K2SiSeS2 [P21/m] by ML-r2SCAN+rVV10 -> formation energy per atom -1.25 eV atom⁻¹
Rh-Ga-Sn compound RhGaSn3 [No. 12], (010) surface by ML-r2SCAN -> work function Φ 4.34 eV
Co-Pd-Cu compound CoPd6Cu [No. 160] by ML-r2SCAN -> formation energy per atom 0.00 eV atom⁻¹
germanium carbide [No. 160], iridium incorporated on the germanium sublattice (Ir_Ge) by an ML model of the study of a defect (r2SCAN, against HSE06's band edges) (remark: further charges may be stable) -> ΔEf of the defect at midgap under optimal growth conditions for its formation 4.23 eV
Fe-Pd-Pt-Sn compound Fe2Pd4PtSn [No. 166], neutral platinum vacancy (V_Pt), Pt-rich limit by ML-r2SCAN -> defect formation enthalpy ΔHf 1.18 eV
lead magnesium chloride PbMg2Cl6 [No. 162] by ML-r2SCAN -> incompressibility 36.3 GPa
Ti11Pt3B12C4 [No. 164] by ML-r2SCAN -> incompressibility 250 GPa
Na2PdO2 [Immm], Na vacancy by ML-HSE06 (remark: further charges may be stable) -> acceptor ionization energy (0/−1) 0.53 eV
lanthanum gallate/silver niobate heterostructure, (001) orientation, at the in-plane lattice constant of Ca0.5Pb0.5SnO3 by an ML model of a dielectric-dependent hybrid + spin-orbit coupling (remark: this method failed a lab check) -> valence band step from the second layer to the first layer -0.84 eV
β-sodium bisulfate (100) surface, from the bulk band edges by ML-HSE06 -> valence band maximum below the vacuum level 8.46 eV
Cu2MgSiOS3 [No. 31] by ML-r2SCAN -> optical dielectric constant calculated with r2SCAN 5.52
zinc indium aluminum oxide Zn3InAlO6 [No. 160], (11-20) surface by ML-r2SCAN -> E_surf 1.25 J m-2
LaIr5–cadmium selenide (10-10) interface by ML-r2SCAN with HSE06 band edges (remark: this method failed a lab check) -> electron Schottky barrier -0.31 eV
Ta-Mo compound Ta5Mo11 [No. 123] by ML-r2SCAN -> predicted bandgap energy 0.00 eV
LaAl3Co8Ag3Au3 [No. 156] by ML-r2SCAN -> formation energy per atom -0.16 eV atom⁻¹
melt-quenched amorphous Te47Ge32Si21 by ML-r2SCAN with HSE06's shift (remark: a learned potential made the glass; this method failed a lab check) -> predicted Tauc gap energy ET 0.65 eV